Sr6ZnCuAu6 in I4/mmm / ML-DFT (r2SCAN) / plasma frequency 4.36 eV
TiC on β-Ga2O3(001) / ML-r2SCAN with HSE06 band edges (remark: this method failed a lab check) / electron barrier -0.07 eV
orthorhombic ZnInF5·2H2O in Imma / ML-r2SCAN+U and HSE06 / electronic permittivity 2.14
monoclinic BeCsCuSTe(100) surface in Pm / ML-DFT (r2SCAN) / surface energy 0.20 J/m2
orthorhombic FeMgP in Pnma / ML-DFT (r2SCAN) / plasma frequency 1.82 eV
tetragonal Al2NSc4 in I4/mmm / ML-r2SCAN+rVV10 / bulk modulus 89 GPa
monoclinic HRbSe in P21/m / ML-r2SCAN+rVV10 / hole mass 1.55 m_e
orthorhombic C4Na5S2 in Cmcm / ML-r2SCAN+rVV10 / predicted band gap 0.00 eV